Neural-network predictions for known or invented materials (not simulated directly):

At the ML-r²SCAN+U+rVV10 level, MnAlCr2Cl12 [R-3] shows a vibrational free energy (600 K) of -132 meV/atom. According to ML-r²SCAN shifted to the HSE06 gap, MgBeTe2 [P3m1] has a refractive index at 589 nm (across c) of 2.61.